Machine-learning estimates, not calculations

At the ML-HSE06 level, the first-neighbour pair formed by As occupying one La site and the Ge_La substitutional defect in hexagonal La2O3 shows a complex binding energy with E_F at mid-gap of 0.57 eV.

According to ML-estimated HSE06, the Ag_Ce-Li_i pair in cubic CeO2 has a binding energy (positive if they attract) (Ag_Ce(-2) + Li_i(+1) → Ag_Ce–Li_i(-1)) of 1.06 eV.

According to surrogate hybrid DFT (HSE06), a defect pair of interstitial vanadium and nitrogen substituting for oxygen in wurtzite ZnO has a pair binding energy (N_O⁰ + vanadiumᵢ⁺² ⇌ (N_O-vanadiumᵢ)⁺², positive if bound) of 2.09 eV.

According to surrogate HSE06, a complex of interstitial Li and a single Na interstitial at nearest-neighbour separation in α-quartz SiO2 has a binding energy, neutral complex from neutral partners of 3.48 eV.

At the estimated HSE06 level, Ti substituting for Y paired with a H interstitial in cubic Y2O3 shows a binding energy (positive if they attract) (Fermi level at the conduction band's bottom) of -0.21 eV.

According to ML-predicted HSE06, the B_In-C_P pair in zinc-blende InP has a binding energy for B_In(0) + C_P(-1) + 3 h⁺ → B_In–C_P(+2) of -0.1 eV.

According to ML-HSE06, the Be-on-Al substitution immediately neighbouring Y at a site normally held by Al in corundum (Al2O3) has a pair binding energy (Be_Al(+1) + Y_Al(0) → Be_Al–Y_Al(+1)) of 0.7 eV.

At the ML-HSE06 level, a Co interstitial beside Be in place of one Ga atom in monoclinic Ga2O3 shows a complex binding energy, Be_Ga(-1) + Co_i(+1) → Be_Ga–Co_i(0) of 1.05 eV.

At the ML-estimated HSE06 level, a complex of Ag on the Hf sublattice and a single Li atom replacing Hf at nearest-neighbour separation in HfZrO4 (Pc) (an ordered alloy) shows a charge-neutral pair binding energy of 1.29 eV.

According to ML-predicted HSE06, the 1NN complex of an extra H atom between lattice sites with interstitial O in cubic GaAs has a binding energy of the -1 complex of 0.28 eV.

At the surrogate HSE06 level, a complex of Cu replacing a Mo atom and a Sb atom occupying a Mo site in bulk 2H-MoS2 shows a defect-pair binding energy for Cu_Mo(0) + Sb_Mo(-1) → Cu_Mo–Sb_Mo(-1) of 0.2 eV.

At the surrogate HSE06 level, a V_C vacancy beside Mo substituting for Si in 4H-SiC (P63mc) shows a charge-neutral pair binding energy of 2.93 eV.